Estimates for ideal, clean interfaces

Im-3m Fe(110) on P6/mmm ZrB2(10-11) by ML-predicted r2SCAN+rVV10 → interface separation energy 4.22 J/m^2
Im-3m Ta(110) on Pm-3m SrTl(100) by ML-predicted r2SCAN+rVV10 → interface separation energy 2.4 J/m^2
CaMg$_{2}$As$_{2}$(0001)/Bi$_{2}$GeTe$_{4}$(0001) by ML-predicted r2SCAN+rVV10 → interface separation energy 0.51 J/m^2
cubic tantalum nitride (100)/BiTi$_{8}$O$_{7}$(010) by ML-predicted r2SCAN+rVV10 → interface separation energy 2.24 J/m^2
CaO$_{2}$H$_{2}$(0001)/hexagonal gallium nitride (10$\bar{1}$0) by ML-predicted r2SCAN+rVV10 → interface separation energy 1.03 J/m^2
Pm-3m PrCd(111) on P63/mmc Ti3SiC2(0001) by ML-predicted r2SCAN+rVV10 → interface separation energy 3.39 J/m^2
Bi$_{3}$Se$_{4}$(0001)/CuAl(001) by ML-predicted r2SCAN+rVV10 → interface separation energy 1.23 J/m^2
LiPd(0001)/zinc selenide (110) by ML-predicted r2SCAN+rVV10 (remark: this method failed a lab check: work of separation) → interface separation energy 1.21 J/m^2